{"formula": "a-Si₇₂Zr₂₁P₇", "xc": "ML-r2SCAN", "remark": "a learned potential made the glass", "mean nearest-neighbour bond distance [angstrom]": 2.60}
{"formula": "Mg₁₀Zn₂AsPt₇", "sg": "I4/mmm, No. 139", "xc": "ML-r2SCAN", "elastic constant C11 [GPa]": 157}